Surrogate-model predictions

| crystal | symmetry | system | theory | result |
|---|---|---|---|---|
| aluminum nitride | - | Hf-As pair (Hf_Al–As_Al) | ML-estimated hybrid DFT (HSE06) | complex binding energy for E_F at the VBM (positive means attraction) -1 eV |
| monoclinic ZrO2 | P21/c | Fe on Zr's site next to In on Zr's site | ML-hybrid DFT (HSE06) | complex binding energy for E_F at midgap (positive means attraction) -0.12 eV |